The numbers that follow are not calculations or measurements: all are machine-learned estimates of what the specified method would give. Some random noise has been added.

Note that the surrogate DFT-HSE06 association energy (isolated defects minus complex) for neutral defects for a bismuth–manganese defect pair (Bi_Hf–Mn_i) in monoclinic HfO2 is 1.8 eV.
With the surrogate DFT-HSE06 functional, the pairing energy for neutral defects (positive = bound) for N on As's site next to W on In's site in CuAu-I ordered InGaAs2 (P-4m2, an ordered alloy) works out to about 0.5 eV.
We report the surrogate DFT-r2SCAN work of separation after relaxation for Ir (111) bonded to quartz-structured GeO2 (0001) with 13.1 F atoms per square nanometre in between (remark: not checked against measurements) as 0.04 J/m2.
The surrogate DFT-HSE06 number for the binding energy E$_{b}$ (isolated defects minus complex) for neutral pair from neutral constituents of Nb substituting for Ti next to interstitial Na in anatase (TiO$_{2}$) is 0.6 eV.
In this work, the binding energy for the Ru adatom and the Cl_S substitutional defect on neighbouring sites in 1L WS2 (remark: all defects neutral) at the surrogate DFT-HSE06 level is 1.5 eV.
With the surrogate DFT-HSE06 functional, the binding energy (neutral pair from neutral constituents, positive means attraction) for the Mn$_{Ge}$–H$_{i}$ pair in Ge works out to 1.9 eV.
At the surrogate DFT-HSE06 level, the pair binding energy (neutral pair from neutral constituents, positive means attraction) for a vacancy of Mg next to F on O's site in MgO (Fm-3m) is about 6.1 eV.
This section concerns the Sn (100)/B-ended ZrB2 (0001) junction incorporating Cl at a dose of 3.5e14 cm^-2 (remark: not checked against measurements), whose relaxed film-substrate work of separation in surrogate DFT-r2SCAN is about 0.93 J/m2.
For reference, the surrogate DFT-HSE06 pairing energy (positive if bound) for neutral pair from neutral constituents for a defect pair of Pd in an interstitial position and vanadium in an interstitial position in diamond cubic elemental silicon (Fd-3m) is about 1.15 eV.
Question: For Mo (110) deposited over 2.2e14 atoms/cm² of N on LaScO3 (100) (remark: not checked against measurements), what is the film-substrate work of separation (including relaxation, with the impurity remaining on the surface where it is more stable) in surrogate DFT-r2SCAN? Answer: 1.6 J/m2.
For a single C interstitial bound to a dopant-vacancy complex of composition N3V in Ge, we find the surrogate DFT-HSE06 interstitial binding energy (relative to the existing neutral cluster and a distant neutral interstitial, positive if bound) to be about 3.64 eV.
[surrogate DFT-HSE06] The association energy (neutral pair from neutral constituents, energy released on pairing) for substitutional tungsten on the titanium site complexed with substitutional vanadium on the titanium site in tetragonal SrTiO3 is 2.31 eV.
Density functional theory with surrogate DFT-r2SCAN puts the interface segregation energy for MgGa2 (relaxed from COD 1523559) on Si (111) with Sn on the Si sublattice at the interface (remark: an idealized interface) at about -0.4 eV.
Based on surrogate DFT-HSE06, the cumulative binding energy for the Al2MgV complex in diamond cubic elemental silicon (Fd-3m, cubic) (remark: all defects neutral) is estimated at 4.2 eV.
This section concerns Sn (100) on β-gallia-structured Ga2O3 (100) with an amount of N equivalent to 0.92 ML trapped beneath the film (remark: not checked against measurements), whose work of separation in surrogate DFT-r2SCAN is 0.09 J/m2.
